MgSn3PdRh2Au (P21/m) by ML-r2SCAN -> reflectivity for light of wavelength 650 nm 57 %
LaRuSi4 (I4/mcm) by ML-r2SCAN -> reflectivity for light of wavelength 650 nm 50 %